Within ML-r²SCAN, the (114) surface plane of tetragonal AlPt₄Ni₃ in I4/mmm, tetragonal is found to have a workfunction of 5.01 eV.

The (02-21) surface of Gd3Mn4Al9Zn4Ag6 in R3 was studied in ML-r²SCAN, where its workfunction equals 4.03 eV.